Estimates for ideal, clean interfaces

cubic Mo3Ge(100)/cubic LaMg(100) by surrogate r2SCAN+rVV10 -> work of separation 2.79 J/m²
trigonal Ta2C(0001)/cubic LaZn(110) by surrogate r2SCAN+rVV10 -> work of separation 3.09 J/m²